crystal & symmetry & system & functional & ionization potential [eV] \\
\hline
Cs$_{3}$NpO$_{2}$Br$_{4}$(100) & C2/c & from the bulk band edges & ML-HSE06 & 5.31 \\
BaVBiH(111) & P4/nmm & from the bulk band edges & ML-r²SCAN+rVV10 & 3.48 \\
FeSiAsP(121) & Pnma & from the bulk band edges & ML-HSE06 & 5.60 \\
Ba3Zn5In2S11 & F-43m & (100) surface, from the bulk band edges & ML-r²SCAN & 5.03 \\
Zn3BeTe4 & I-42m & (102) surface, from the bulk band edges & ML-r²SCAN+rVV10 & 5.38 \\
Ag2HgGeS4 & I-42m & (001) surface, from the bulk band edges & ML-r²SCAN & 5.22 \\
(121)-oriented Bi1 Li1 Np1 S4 surface & #74 & from the bulk band edges & ML-r²SCAN+rVV10 & 5.56 \\
ordered Ga$_{0.375}$Al$_{0.625}$Sb(101) & P$\bar{4}$ & from the bulk band edges & ML-r²SCAN & 4.82 \\